# Properties predicted by machine learning for known or invented materials

| Crystal | Space group | Case | Method | Result |
|---|---|---|---|---|
| AgBiSe₂ | R3̄m | interstitial bismuth diffusion, ion charge: 1, path: the easiest | ML-HSE06 on a learned potential's paths | migration energy 0.71 eV |
| Si₁₆H₃₆Ag₂N₄O₅ | C2 | - | ML-hybrid DFT (HSE06) | estimated VBM–CBM gap 4.27 eV |